Estimated by a model fitted to DFT

When a complex of the Mo_Ga substitutional defect and a single H interstitial at nearest-neighbour separation in β-Ga2O3 is calculated with estimated HSE06 (remark: shallow levels aren't counted), the +3/+2 ionization level above the VBM is 1.67 eV.